ML-r2SCAN+rVV10 predicts that MgAu (110) (Pm-3m) with a RbErO2 (0001) (R-3m) overlayer (remark: this method failed a lab check) has an interfacial work of separation of 0.3 J m⁻².
ML-r2SCAN predicts that Ba2Au5Ge (Imm2) has a free-carrier plasma frequency of 3.4 eV.
ML-r2SCAN predicts that the (001) surface plane of Rb7LiPb8O12 (No. 1) has a r²SCAN ΔE_ads(H) of -0.2 eV.
ML-r2SCAN+rVV10 gives TiH12C7Br2O11 (No. 190) (at a temperature of 300 K) a lattice thermal conductivity κ_pure of isotopically pure material of 1.1 W m-1 K-1.